| crystal | symmetry | functional | result |
|---|---|---|---|
| cubic Mg6SnSe8 | Fm-3m, No. 225 | ML-HSE | predicted electronic band gap 1.33 eV |
| triclinic C15H12N4OS | P-1, No. 2 | ML-r2SCAN+rVV10 | rigidity modulus 5.4 GPa |